Machine-learning estimates, not calculations

CaO₂H₂ (0001) on ZnPdF₆ (0001); ML-r2SCAN+rVV10; ideal work of separation 0.74 J/m2